Rough figures, taken from calculations and perturbed at random

formula & symmetry & system & theory & result \\
\hline
cubic O$_3$Y$_2$ & Ia$\bar{3}$ & O vacancy adjacent to an O vacancy ($\mathrm{V_{O}}$–$\mathrm{V_{O}}$) & approximate HSE & (4+/3+) level's depth below the conduction band minimum 3.08 eV \\
α-Al$_2$O$_3$ & - & Zr incorporated on the Al sublattice ($\mathrm{Zr_{Al}}$) & approximate HSE & (0/1-) level's depth below the conduction band minimum 1.08 eV \\
AlN & - & B incorporated on the Al sublattice adjacent to Ca incorporated on the Al sublattice ($\mathrm{B_{Al}}$–$\mathrm{Ca_{Al}}$) & approximate HSE & (0/1-) level's depth below the conduction band minimum 3.9 eV \\
wurtzite GaN & P63mc & Sn on Ga's site next to a vacancy of N & approximate HSE & donor ionization energy (1+/0) 0.97 eV \\